ML estimates for possibly hypothetical materials.

compound  method  remark  work of separation [J/m²]
BAs (110) deposited on MgB$_7$ (001)  ML-r2SCAN+rVV10  this method failed a lab check  2.2
Ir (100) deposited on cubic GaN (110)  ML-r2SCAN+rVV10  this method failed a lab check  3.1
P-6m2 WC(11-20) on Pnma SnS(100)  ML-r2SCAN+rVV10  this method failed a lab check  1.8
Mg (0001) deposited on YNiBi (100)  ML-r2SCAN+rVV10  this method failed a lab check  1.6
P4/nmm CuMnAs(110) on P6/mmm HfB2(0001)  ML-r2SCAN+rVV10  this method failed a lab check  3.6
RuB$_2$ (110) deposited on Y$_3$TaO$_7$ (110)  ML-r2SCAN+rVV10  this method failed a lab check  1.8
Pnnm Pd2B(010) on R-3m Bi(0001)  ML-r2SCAN+rVV10  this method failed a lab check  1.3
TmAu (100) deposited on rhombohedral Al$_2$O$_3$ (0001)  ML-r2SCAN+rVV10  this method failed a lab check  2.4
BeS (110) deposited on SrH$_2$ (011)  ML-r2SCAN+rVV10  this method failed a lab check  1.1
Gd$_3$GaO$_6$ (110) deposited on La$_2$O$_2$S (0001)  ML-r2SCAN+rVV10  this method failed a lab check  1.3
HfSe$_3$ (101) deposited on AlSb (110)  ML-r2SCAN+rVV10  this method failed a lab check  0.6
R-3c AlF3(01-12) on R-3m CuRhO2(10-14)  ML-r2SCAN+rVV10  this method failed a lab check  1.1